Machine-learning estimates, not calculations

formula & functional & remark & interfacial work of separation [J/m²] \\
\hline
tetragonal MoSi$_2$(001)/orthorhombic CaTi$_2$O$_4$(010) interface & ML-estimated r²SCAN+rVV10 & - & 2.7 \\
monoclinic Nb$_2$Se(100)/cubic LaN(100) interface & ML-estimated r²SCAN+rVV10 & this method failed a lab check: work of separation & 1.3 \\
Heusler Co$_2$MnSn(111)/orthorhombic Si$_2$N$_2$O(110) interface & ML-estimated r²SCAN+rVV10 & this method failed a lab check: work of separation & 2.44 \\
Fm-3m ZrB12(100) on Fd-3m YRh2(100) & ML-estimated r²SCAN+rVV10 & - & 4.19 \\
CsCl-type NdZn(111)/trigonal Ti$_3$O(0001) interface & ML-estimated r²SCAN+rVV10 & - & 3.27 \\
trigonal IrGe$_4$(10$\bar{1}$1)/tetragonal WB(001) interface & ML-estimated r²SCAN+rVV10 & - & 2.35 \\
C49 ZrSi$_2$(001)/tetragonal FePd(101) interface & ML-estimated r²SCAN+rVV10 & - & 3.19 \\
tetragonal TiAl(101)/hexagonal La(0001) interface & ML-estimated r²SCAN+rVV10 & - & 2.4 \\